Output of a DFT surrogate for possibly hypothetical materials.

Calculations on the orthorhombic Cu2SnTe3 (010)/cubic Si (100) interface with ML-r²SCAN+rVV10 with HSE06 band edges (remark: this method failed a lab check) yield an electron barrier of 0.6 eV.

With ML-r²SCAN+rVV10 with HSE06 band edges, we obtain for the bct In (101)/orthorhombic LaAsTe (001) interface (remark: this method failed a lab check) an electron barrier of 0.0 eV.

Calculations on the L12 ScRh3 (110)/hexagonal Sr3GaN3 (0001) interface with ML-r²SCAN+rVV10 with HSE06 band edges (remark: this method failed a lab check) yield an electron barrier of -0.3 eV.

With ML-r²SCAN+rVV10 with HSE06 band edges, we obtain for Cmcm CaAg(010) on R3m InSe(0001) (remark: this method failed a lab check) an electron barrier of 0.1 eV.

Calculations on the tetragonal Y2BiO2 (103)/orthorhombic PdP2O6 (210) interface with ML-r²SCAN+rVV10 with HSE06 band edges (remark: this method failed a lab check) yield an electron barrier of 2.3 eV.

With ML-r²SCAN+rVV10 with HSE06 band edges, we obtain for Fm-3m ThP(100) on F-43m CdTe(100) (remark: this method failed a lab check) an electron barrier of 0.1 eV.

Calculations on the cubic NdSe (100)/cubic SrSe (100) interface with ML-r²SCAN+rVV10 with HSE06 band edges (remark: this method failed a lab check; 4f levels left out) yield an electron barrier of 0.3 eV.

Calculations on the hexagonal Mg (0001)/monoclinic Al2O3 (100) interface with ML-r²SCAN+rVV10 with HSE06 band edges (remark: this method failed a lab check) yield an electron barrier of 1.8 eV.

Calculations on the body-centered cubic W (111)/cubic C (110) interface, coincidence cell 2 with ML-r²SCAN+rVV10 with HSE06 band edges (remark: this method failed a lab check) yield an electron barrier of 4.2 eV.

With ML-r²SCAN+rVV10 with HSE06 band edges, we obtain for the MgCu2-type ScNi2 (100)/trigonal La2O2S (0001) interface, coincidence cell 2 (remark: this method failed a lab check) an electron barrier of 0.9 eV.

Calculations on the hexagonal Cr2AlC (10-10)/orthorhombic InSbS3 (001) interface with ML-r²SCAN+rVV10 with HSE06 band edges (remark: this method failed a lab check) yield an electron barrier of 0.3 eV.

Calculations on the hexagonal Zn (0001)/hexagonal Li3P (0001) interface with ML-r²SCAN+rVV10 with HSE06 band edges (remark: this method failed a lab check) yield an electron barrier of 0.2 eV.

Calculations on the tetragonal Sn (100)/monoclinic Pb2O3 (100) interface with ML-r²SCAN+rVV10 with HSE06 band edges (remark: this method failed a lab check) yield an electron barrier of 0.4 eV.

With ML-r²SCAN+rVV10 with HSE06 band edges, we obtain for the hexagonal TaSi2 (0001)/B1 LiH (100) interface (remark: this method failed a lab check) an electron barrier of 1.0 eV.

Calculations on the cubic Ca (100)/tetragonal AuI (001) interface with ML-r²SCAN+rVV10 with HSE06 band edges (remark: this method failed a lab check) yield an electron barrier of 1.2 eV.

Calculations on the hexagonal C (0001)/cubic BAs (110) interface with ML-r²SCAN+rVV10 with HSE06 band edges (remark: this method failed a lab check) yield an electron barrier of 1.0 eV.